Estimates, from a fitted model

# ML-estimated bandgap [eV]; ML-estimated melting temperature [K]; ML-estimated volume per atom [Å³ per atom]
Cl6InNaRb2 4.6 912 28.0
Na2.75Li0.25La2B3O9 5.2 1462 12.32
Bi2BrKSe3 1.0 871 30.9
AsCd2CuSe4 1.3 980 25.0
Cl12CrNa4Rb2Tl 2.3 689 26.8
La0.99Ce0.01I3 3.3 1053 38.4
Al2As4Ba3 (Pnma) 1.4 1604 29.6
AgS2Tb 2.2 1471 22.3
EuRbS3Y 2.3 1743 27.5
PdIn2S4 (P21/c) 1.4 1176 22.0
Ag6BrPSe5 (F-43m) 1.5 903 23.3
BiCuP2S6 1.5 865 21.4
CsPb0.69Sn0.31I3 1.4 789 46.5
GdS3Yb 1.8 1783 22.3
Rb2SnI0.12Br5.88 2.7 804 34.4
Cs6ErKS6Zn 3.3 1126 34.5
CeO6Zr2 3.3 2305 12.50
Sr3Si(BiS4)2 1.8 1295 24.9
Li0.92Ag0.08InSe2 (Pna2_1) 2.3 1143 25.6
Cd4GaAgSe6 1.6 1252 26.5
YIrO3 1.9 2030 11.53
Ag2La2Li2S7Sn 2.3 1278 21.7
NaInS1.6Se0.4 2.9 1193 21.8
CuDyP2S6 2.3 1129 21.2
InOCl (indium oxide chloride) 4.1 1362 19.05
La2WO5 0.9 2170 14.88
BaBi2O9P2 3.8 1395 14.19
K2Er0.15Lu1.85As2Se9 1.6 991 27.7
MnNd6O10 3.4 2136 14.72
S8SnV4 (F-43m) 0.22 1537 18.16
Hg3Na2S4 (C2/c) 2.3 919 23.5
RbSnCl0.3Br2.7 (Pm-3m) 2.0 662 37.2